| compound | symmetry | case | theory | result |
|---|---|---|---|---|
| BaSc2Si2O8 | C2/c | - | ML-DFT (r2SCAN) | ratio of bulk modulus to shear modulus 2.42 |
| Cs₂NiO₃ | Cmce, #64 | - | ML-r2SCAN+U shifted to the HSE06 gap | limiting efficiency of a 0.5-micrometre-thick solar cell based on the direct absorption spectrum 8.9 % |
| AgFeH₂O₈P₂ | P2₁/c, #14 | - | ML-DFT (r2SCAN) | estimated volumetric deformation potential of the energy gap 0.33 eV |
| Ti4Tl12WSeS15 | P-4m2 | - | ML-r2SCAN+rVV10 and r2SCAN | hole polaron binding energy 51 meV |
| Sr8Zr7VO24 | P-1 | - | ML-r2SCAN shifted to the HSE06 gap | estimated absorption edge offset above E_g 1.504 eV |
| Bi₂CaPd₂Zr | I4̄2d, #122 | absolute temperature 300 K | ML-DFT (r2SCAN) | frequency ω at which the normalized cumulative κ_L reaches 90% 83 cm⁻¹ |
| Rb2LiCoF6 | Immm | - | ML-r2SCAN+U | vibrational free energy at 298 K 0 meV/atom |
| Mg2GaGe2P5 | C2221 | - | ML-r2SCAN shifted to the HSE06 gap | Δn(589 nm) 0.070 |
| Ag₄Au₉La₃Sr₂Y₈ | P4/mmm, #123 | - | ML-DFT (r2SCAN) | atomisation energy per atom 4.21 eV per atom |
| Ge₂Mg₃P₄ | P2₁/c, #14 | - | ML-DFT (r2SCAN) | birefringence 0.188 |
| Al₆O₁₅Sc₂Y₂ | Pc, #7 | - | ML-hybrid DFT (HSE06) | estimated E_g (with SOC) 6.34 eV |
| B₆Ba₇O₁₈Po | R3̄, #148 | - | ML-DFT (r2SCAN) | zero-point energy (ZPE) 80 meV/atom |
| BaSi₂Zn₂ | I4/mmm, #139 | - | ML-DFT (r2SCAN) | absorption cross section per unit volume of a small sphere in water from 700 to 1350 nm 5.08 μm²/μm³ |
| NiSn4Pt12Rh3 | I41/amd | - | ML-DFT (r2SCAN) | atomisation energy per atom including spin-orbit effects 5.02 eV per atom |
| C5H12N2S | Ama2 | - | ML-r2SCAN+rVV10 | net spin moment 0.000 μB per atom |
| O₄PbRb₄ | Cmcm, #63 | absolute temperature 300 K | ML-DFT (r2SCAN) | κ_ph 0.85 W m-1 K-1 |
| CoF₄Sn | P1, #1 | - | ML-DFT (r2SCAN) | ⟨ω_ph⟩ 227 cm⁻¹ |
| AlInLa | Pnma, #62 | - | ML-DFT (r2SCAN) | imaginary dielectric function ε_2 (interband only) at 0.5 eV 41.2 |
| Mg₄NSc₂ (001) | I4₁/amd, #141 | - | ML-DFT (r2SCAN) | azimuthally averaged tensile surface stress 1.12 N/m |
| Al0.5625Ga0.4375P/AlAs0.0625P0.9375 on GaP(001) | - | - | ML-HSE06+SOC | estimated band gap of AlAs₀.₀₆₂₅P₀.₉₃₇₅ 2.13 eV |
| Co2Rh3Mo5 | Imm2 | - | ML-DFT (r2SCAN) | lowest bare plasma energy over all polarisations 3.22 eV |
| Ba3P3N7 | P2/c | - | ML-r2SCAN+SOC | electronic band gap at the r2SCAN+SOC level 3.26 eV |
| O₇SnTiW | Cm, #8 | - | ML-DFT (r2SCAN) | m* (hole polaron) 5.5 m0 |
| C₃CoFe₂V₆ | Pmmn, #59 | - | ML-DFT (r2SCAN) | imaginary dielectric function ε_2 (interband only) at 0.5 eV 77 |